SnBaTe$_{2}$ (Pm, #6); ML-r²SCAN+rVV10; cohesive energy with spin-orbit coupling 3.63 eV/atom
Sn$_{3}$As$_{2}$O$_{6}$ (P$\bar{3}$, #147); ML-r²SCAN+rVV10; cohesive energy with spin-orbit coupling 4.25 eV/atom
NbPd$_{3}$Ag$_{12}$ (P4/mmm, #123); ML-r²SCAN; cohesive energy with spin-orbit coupling 3.36 eV/atom
IrZr$_{3}$S$_{8}$ (R$\bar{3}$m, #166); ML-r²SCAN+rVV10; cohesive energy with spin-orbit coupling 5.43 eV/atom
Pd3AuAs (C2/c); ML-r²SCAN; cohesive energy with spin-orbit coupling 3.99 eV/atom
ZrRh5As (P4/mmm); ML-r²SCAN; cohesive energy with spin-orbit coupling 5.59 eV/atom
La6RhAu2 (P21/c); ML-r²SCAN; cohesive energy with spin-orbit coupling 4.52 eV/atom
La$_{2}$Ru$_{3}$PdSn$_{4}$ (P$\bar{4}$m2, #115); ML-r²SCAN; cohesive energy with spin-orbit coupling 4.73 eV/atom
Co3Bi2S2 (C2/m); ML-r²SCAN; cohesive energy with spin-orbit coupling 3.50 eV/atom
La$_{10}$In$_{2}$Cu$_{9}$Ag$_{3}$Sn (Pm, #6); ML-r²SCAN; cohesive energy with spin-orbit coupling 3.92 eV/atom
TmCoSn (Pnma, #62); ML-r²SCAN; cohesive energy with spin-orbit coupling 4.38 eV/atom
SrIrPd$_{2}$Al$_{4}$ (R$\bar{3}$m, #166); ML-r²SCAN; cohesive energy with spin-orbit coupling 4.61 eV/atom
Bi$_{2}$NiIrGe$_{2}$ (Ibam, #72); ML-r²SCAN; cohesive energy with spin-orbit coupling 3.69 eV/atom
Sc$_{12}$Zn$_{3}$Mo$_{2}$Pd$_{5}$Pt$_{2}$Au$_{6}$ (P3m1, #156); ML-r²SCAN; cohesive energy with spin-orbit coupling 4.65 eV/atom
ordered LiI$_{0.5}$Br$_{0.25}$Cl$_{0.25}$ (I$\bar{4}$2m, #121); ML-r²SCAN+rVV10; cohesive energy with spin-orbit coupling 3.03 eV/atom
Hf4MoGa3 (P4/mmm); ML-r²SCAN; cohesive energy with spin-orbit coupling 5.15 eV/atom
Mn5SnSb (P4/mmm); ML-r²SCAN; cohesive energy with spin-orbit coupling 3.17 eV/atom
ScNb$_{2}$AlMoC$_{2}$ (P$\bar{3}$m1, #164); ML-r²SCAN; cohesive energy with spin-orbit coupling 6.45 eV/atom
Ag7Bi2As4Pd7 (I-4m2); ML-r²SCAN; cohesive energy with spin-orbit coupling 3.30 eV/atom
(H5O2)2(SO4) (P-421c); ML-r²SCAN; cohesive energy with spin-orbit coupling 3.72 eV/atom
Al$_{6}$Ni$_{4}$BRh (P4/mmm, #123); ML-r²SCAN; cohesive energy with spin-orbit coupling 4.89 eV/atom
GeTe3 (Pnma); ML-r²SCAN+rVV10; cohesive energy with spin-orbit coupling 2.61 eV/atom
ordered Zr$_{0.2}$Ti$_{0.8}$Li (P4/mmm, #123); ML-r²SCAN; cohesive energy with spin-orbit coupling 3.10 eV/atom
La$_{2}$RhGa$_{3}$Sb$_{4}$ (P$\bar{4}$m2, #115); ML-r²SCAN; cohesive energy with spin-orbit coupling 3.76 eV/atom
CoAu$_{2}$Ga$_{2}$ (R$\bar{3}$m, #166); ML-r²SCAN; cohesive energy with spin-orbit coupling 3.58 eV/atom
ZnSn$_{2}$ (I4/mcm, #140); ML-r²SCAN; cohesive energy with spin-orbit coupling 2.31 eV/atom
VZn$_{2}$Co$_{2}$Ag$_{5}$Pd$_{6}$ (P4/nmm, #129); ML-r²SCAN; cohesive energy with spin-orbit coupling 3.68 eV/atom
Ti$_{4}$AuC$_{2}$N (R$\bar{3}$m, #166); ML-r²SCAN; cohesive energy with spin-orbit coupling 6.38 eV/atom
Rb8Ni3PdSe8 (P4mm); ML-r²SCAN+rVV10; cohesive energy with spin-orbit coupling 3.21 eV/atom
Y$_{2}$Cr$_{3}$Si$_{3}$Pt$_{2}$ (P1, #1); ML-r²SCAN; cohesive energy with spin-orbit coupling 5.03 eV/atom
Ni2MgSn4 (R-3m); ML-r²SCAN; cohesive energy with spin-orbit coupling 3.43 eV/atom
C8H8ClN3S (P-1); ML-r²SCAN+rVV10; cohesive energy with spin-orbit coupling 4.76 eV/atom